These calculated values have been blurred a little, so none is exact.

In this work, the (2+/+) charge transition level above the VBM for C on O's site next to C on Si's site in α-quartz SiO2 (P3221) at the approximate DFT (r2SCAN) level is 0.70 eV.
If approximate DFT (r2SCAN) is used for Ge on the Al site paired with Zr on the Al site (Ge_Al–Zr_Al) in sapphire (Al₂O₃), the resulting (0/-) charge transition level above the VBM is about 5.9 eV.
If approximate r2SCAN with HSE06 band edges is used for Rh on top of AlP (001) (remark: this method failed a lab check: a barrier's change between two contacts on one III–V crystal; this method failed a lab check: a barrier's change between two nitrides or other such compounds on Si or Ge), the resulting Schottky barrier to the valence band is about 1.22 eV.
Approximate r2SCAN+rVV10 unrelaxed work of separation W_sep for single-layer WS₂/Al (110): 0.16 J m-2.
Modelling Al0.4375Ga0.5625As/Al0.5625Ga0.4375As0.6875P0.3125 on GaAs(001) with approximate HSE06 with spin–orbit coupling, one finds that the conduction band offset of Al₀.₅₆₂₅Ga₀.₄₃₇₅As₀.₆₈₇₅P₀.₃₁₂₅ with respect to Al₀.₄₃₇₅Ga₀.₅₆₂₅As is about -0.15 eV.
Approximate DFT (r2SCAN) puts the unrelaxed work of separation for largely disordered Ca3Y on amorphous Al2O3 with 4.5 O/nm² between them (remark: a learned potential made the glass) at 2.66 J m-2.
For Be on Si's site next to interstitial H in 4H-SiC (P63mc), the (0/-) charge transition level below the CBM expected from approximate hybrid DFT (HSE06) is about 2.6 eV.
For a H interstitial defect (Hᵢ) in rhombohedral perovskite LaAlO₃, the metastable (+/0) charge transition level above the VBM at the approximate hybrid DFT (HSE06) level of theory is about 5.52 eV.
For Li on the Mg site paired with N on the O site (Li_Mg–N_O) in rock-salt MgO, the metastable (3+/2+) charge transition level below the CBM expected from approximate hybrid DFT (HSE06) is about 5.2 eV.
The approximate r2SCAN+rVV10 with HSE06 band edges valence band offset of LaCuOSe with respect to BaHCl for LaCuOSe (100) grown on BaHCl (101) is 2.4 eV.
The lowest calculated energy vs. the NN pair (charge -2, separation 4.24 Å) for N on the O site paired with Y on the Ti site (N_O–Y_Ti) in anatase TiO₂, according to approximate DFT (r2SCAN), is -0.40 eV.
The table lists the approximate r2SCAN+rVV10 unrelaxed work of separation W_sep for single-layer MoSSe (Se side down)/NbSe₂ as about 1.1 J m-2.
